Ga5As3Se3 in Pbcn, at 300 K
functional: ML-DFT (r2SCAN)
isotopically pure lattice thermal conductivity: 7.8 W/(m·K)

triclinic BiAlV<sub>2</sub>O<sub>8</sub> in No. 1, oxygen monovacancy (v<sub>O</sub>)
functional: ML-hybrid DFT (HSE06)
remark: further charges may be stable
ε(+/0) − E<sub>v</sub>: 3.67 eV

triclinic Ba<sub>10</sub>Lu<sub>3</sub>Sc<sub>2</sub>In<sub>5</sub>Te<sub>15</sub>S<sub>10</sub> in No. 2
functional: ML-r2SCAN+rVV10
incompressibility: 40.4 GPa

Tc3Tl on amorphous SiO2
functional: ML-DFT (r2SCAN)
remark: a learned potential made the glass
work of separation W<sub>sep</sub> without relaxation: 0.22 J m⁻²

tetragonal Ti<sub>2</sub>Fe<sub>4</sub>GaAs in No. 123, (1 1 0) facet
functional: ML-r2SCAN+rVV10
ionization potential (IP): 4.38 eV

monoclinic Ce<sub>3</sub>Zr<sub>2</sub>Al<sub>4</sub> in No. 14
functional: ML-r2SCAN, quasi-harmonic to first order
r²SCAN orientation-averaged coefficient of linear thermal expansion at room temperature: 9.8 ×10⁻⁶ K⁻¹

monoclinic Mg<sub>3</sub>AlN<sub>3</sub> in No. 10, (0 0 1) facet
functional: ML-DFT (r2SCAN)
ionization potential (IP): 3.73 eV

tetragonal YZn<sub>3</sub>Ag<sub>6</sub>B<sub>3</sub>Pb<sub>3</sub>O<sub>18</sub> in No. 82
functional: ML-DFT (r2SCAN)
formation energy per atom: -1.39 eV/atom

cubic Ni<sub>4</sub>Ge<sub>5</sub>Sb<sub>6</sub>Se in No. 216
functional: ML-HSEsol
predicted bandgap energy: 0.00 eV

PbS(100)/cubic HfO<sub>2</sub>(110) junction
functional: ML-r2SCAN+rVV10
remark: this method failed a lab check
ideal work of separation (W<sub>sep</sub>): 0.90 J m⁻²

face-centered cubic Rh, Sn at infinite dilution
functional: ML-DFT (r2SCAN)
solution energy relative to the elemental solute: -0.70 eV

tetragonal Ag<sub>3</sub>SiSe<sub>4</sub> in No. 121
functional: ML-DFT (r2SCAN)
formation energy per atom: -0.25 eV/atom

Tl(0001) on In2O3(0001) (corundum structure)
functional: ML-r2SCAN+rVV10 with HSE06 band edges
n-type Schottky barrier: -0.26 eV

monoclinic Y<sub>2</sub>Hf<sub>2</sub>N<sub>3</sub> in No. 12
functional: ML-DFT (r2SCAN)
incompressibility: 166 GPa

orthorhombic SrBaGe<sub>2</sub>O<sub>6</sub> in No. 26, oxygen monovacancy (VO)
functional: ML-r2SCAN with HSE06 band edges
remark: further charges may be stable
ε(+/0) − E<sub>v</sub>: 2.47 eV

K on N-terminated diamond(110)
functional: ML-DFT (r2SCAN)
interfacial energy: 4.67 J m⁻²

orthorhombic Si<sub>2</sub>PIr<sub>24</sub> in No. 38
functional: ML-DFT (r2SCAN)
intrinsic resistivity at 300 K: 32.5 μΩ·cm

rhombohedral Ca<sub>8</sub>Zn<sub>3</sub>O<sub>11</sub> in No. 166, at 300 K
functional: ML-r2SCAN+U
isotopically pure lattice thermal conductivity: 4.1 W/(m·K)

monoclinic Ag<sub>3</sub>In<sub>2</sub>(AsO<sub>4</sub>)<sub>3</sub> in No. 15
functional: ML-DFT (r2SCAN)
predicted bandgap energy: 0.92 eV

tetragonal NiSe in No. 131
functional: ML-DFT (r2SCAN)
Drude plasma energy ħΩ_p: 2.29 eV

In3Ti2S8 in Imm2, S vacancy, in the growth that favours it most
functional: ML-r2SCAN+rVV10 with HSE06 band edges
remark: further charges may be stable
defect formation enthalpy with the Fermi energy at midgap: 0.73 eV

a-GeSiTeSe (atomic ratio Ge:Si:Te:Se = 17:15:40:28)
functional: ML-r2SCAN+rVV10
remark: a learned potential made the glass
modulus of elasticity: 17.0 GPa

a-Al<sub>2</sub>O<sub>3</sub>–Bi<sub>3</sub>V interface
functional: ML-DFT (r2SCAN)
remark: a learned potential made the glass; this method failed a lab check
effective work function (EWF): 4.34 eV

SrAl2S4 in Fddd
functional: ML-r2SCAN+rVV10
average lattice thermal conductivity κ<sub>L</sub> at room temperature without isotope scattering (Boltzmann transport equation, r2SCAN): 3.6 W/(m·K)

HfMg3Ir2N2O16 in Pa-3
functional: ML-DFT (r2SCAN)
hole effective mass m<sub>h</sub>*: 11.9 m₀

GeSb<sub>2</sub>Te<sub>4</sub>(0001)/V(111) junction, coincidence cell 2
functional: ML-r2SCAN+rVV10
remark: this method failed a lab check
ideal work of separation (W<sub>sep</sub>): 2.86 J m⁻²

rhombohedral Mg<sub>4</sub>Cu<sub>2</sub>Zn in No. 166, (0001) facet
functional: ML-DFT (r2SCAN)
surface energy σ: 0.82 J m⁻²

triclinic Fe<sub>4</sub>TeSeBr<sub>8</sub>Cl<sub>8</sub> in No. 2
functional: ML-r2SCAN+U+rVV10
formation energy per atom: -0.70 eV/atom

KW2(PO4)3 in R-3c
functional: ML-r2SCAN+rVV10
G-modulus: 44.8 GPa

rhombohedral ZnCoF<sub>6</sub> in No. 148
functional: ML-r2SCAN+U
formation energy per atom: -2.09 eV/atom

Ca0.5Pb0.5HfO3/SrHfO3 on PbSnO3(001)
functional: an ML model of a dielectric-dependent hybrid+SOC
remark: this method failed a lab check
valence band offset ΔE<sub>v</sub> (positive if lower in SrHfO<sub>3</sub>): 1.47 eV

ScAl7Te16O44 in P1, (111) surface
functional: ML-DFT (r2SCAN)
ionization potential (IP): 6.03 eV